# Output of a DFT surrogate for real and hypothetical materials

amorphous lanthanum aluminum oxide (Al/(La+Al) = 0.47); an ML model of a learned potential; density 4.89 g/cm³
Sr3Sn2Te5 in P1; ML-HSE06; predicted band gap 1.38 eV
triclinic CaY(O<sub>2</sub>)<sub>2</sub>F in P1, triclinic; ML-r2SCAN; bulk modulus 103 GPa
monoclinic Cu<sub>14</sub>Ag<sub>7</sub>Pd<sub>15</sub>Rh<sub>5</sub>Au<sub>14</sub> in C2/m, monoclinic; ML-r2SCAN, quasi-harmonic to first order; mean linear thermal expansion at 300 K by r2SCAN 13.9 10⁻⁶/K
monoclinic Sr<sub>2</sub>AuTaO<sub>6</sub> in P2<sub>1</sub>/m, monoclinic; ML-r2SCAN; energy of formation -2.53 eV/atom
Na<sub>0.5</sub>K<sub>0.5</sub>NbO<sub>3</sub>/Ca<sub>0.5</sub>Sr<sub>0.5</sub>HfO<sub>3</sub> heterojunction grown on K<sub>0.5</sub>Na<sub>0.5</sub>Ta<sub>0.75</sub>Nb<sub>0.25</sub>O<sub>3</sub>(001); an ML model of a dielectric-dependent hybrid with spin–orbit coupling (remark: this method failed a lab check); hole barrier from the first layer into the second 0.39 eV
Sr6PtBi2 in P-62m, (21-30) surface; ML-r2SCAN+rVV10; surface energy 0.58 J/m2
monoclinic MgNi<sub>3</sub>Ga<sub>2</sub> in C2/m, monoclinic; ML-r2SCAN; shear modulus 57 GPa
Cd<sub>0.8125</sub>Hg<sub>0.1875</sub>S/Cd<sub>0.625</sub>Mg<sub>0.375</sub>Se<sub>0.9375</sub>Te<sub>0.0625</sub> heterojunction grown on ZnTe(001); ML-HSE06 with spin–orbit coupling (remark: this method failed a lab check); electron barrier from the first layer into the second 0.56 eV
Ba2YNbO6 in Fm-3m; ML-HSE06; predicted band gap 4.47 eV
monoclinic Sc<sub>2</sub>O<sub>2</sub>BrCl<sub>5</sub> in P2<sub>1</sub>, monoclinic; ML-r2SCAN+U+rVV10; shear modulus 9.5 GPa
a-Ge–Si–Sb–Te–Se (20 at.% Ge, 24 at.% Si, 14 at.% Sb, 34 at.% Te and 8 at.% Se); an ML model of a learned potential; density 4.73 g/cm³
Lu6Zn2O6Te2Se3 in I-4m2; ML-r2SCAN; bulk modulus 86 GPa
Rh(001) on ZrO2(−111) (baddeleyite structure); ML-r2SCAN+rVV10 (remark: this method failed a lab check); work of separation 1.65 J/m²
monoclinic ordered SnS<sub>0.75</sub>Se<sub>0.25</sub> in Pm, monoclinic; ML-r2SCAN+rVV10; predicted band gap 0.92 eV
triclinic Ca<sub>2</sub>Mo<sub>3</sub>O<sub>8</sub> in P-1, triclinic, (100)-oriented surface, from the bulk band edges; ML-HSE06; ionization energy 3.31 eV
rhombohedral CoPO<sub>3</sub> in R-3, rhombohedral; ML-r2SCAN+U; energy of formation -1.99 eV/atom
tetragonal Ag<sub>2</sub>ZnSnTe<sub>4</sub> in I-42m, tetragonal, (100)-oriented surface; ML-BEEF-vdW, on RPBE's structures; adsorption energy of H by BEEF-vdW 0.44 eV
a-PTiTaO<sub>x</sub> (P:Ti:Ta = 58:23:19); ML-r2SCAN with HSE06's shift (remark: a learned potential made the glass; this method failed a lab check); predicted Tauc gap 4.25 eV
Fm-3m NaCl(100) on F-43m CdTe(111)B; ML-r2SCAN+rVV10 with HSE06 band edges; valence offset (film less substrate) -3.03 eV
Ga<sub>2</sub>AsP/amorphous Al<sub>0.6</sub>Ga<sub>0.4</sub>O<sub>1.5</sub> interface; ML-r2SCAN with hybrid band edges (remark: a learned potential made the glass; this method failed a lab check); electron barrier 0.66 eV
La3YO6 in R-3, interstitial Na; an ML model of the study of a defect (r2SCAN, against HSE06's band edges) (remark: further charges may be stable); defect's formation energy in mid-gap, under the growth that favours it -0.44 eV
a-Ta–Te–Se–S (20 at.% Ta, 7 at.% Te, 11 at.% Se and 62 at.% S); ML-r2SCAN+rVV10 (remark: a learned potential made the glass); Young's modulus 26.5 GPa
tetragonal ZnGeSbAsP<sub>2</sub> in P4mm, tetragonal; ML-r2SCAN+rVV10 (remark: without LO-TO splitting); top optical phonon 370 cm-1